Estimates, from a fitted model

# ML-estimated Debye temperature [kelvin]; ML-estimated linear thermal expansivity [×10⁻⁶ K⁻¹]; ML-estimated shear modulus μ [GPa]; ML-estimated bulk modulus [GPa]
TaMo₄ = 409, 5.6, 121, 250
YB₂C = 725, 7.8, 111, 150
NbCo2H = 490, 9, 102, 220
Zr2Ni0.8V0.2 = 228, 12, 27.1, 100
rhombohedral La₂Ti₀.₇Co₁₆.₃ (R-3m) = 342, 11, 52, 130
YbRu₄Pd = 289, 9, 69, 210
V4Rh2O = 392, 9, 83, 230
MnAl₂ = 527, 15, 72, 100
Er₄Ga₁₁.₉₉In₀.₀₁Ni₀.₆₇ = 320, 17, 52, 90
Al₆₇Cu₁₉.₈₁W₁₃.₁₉ = 472, 12, 81, 120
B0.8Ga0.2As = 555, 4.7, 100, 120
Cr₀.₀₅₄Ir₀.₈₄₆Sb₀.₈₄S = 321, 7.0, 80, 150
SrMgBi₂ = 165, 20, 19.9, 35
orthorhombic Er₀.₁₁Y₀.₈₉FeSe₃ (Pnma) = 243, 13, 27.7, 60
CaGe3Pd = 264, 16, 26.0, 80
Be₂.₉₉Y₀.₀₁Sb₂ = 327, 16, 33.7, 66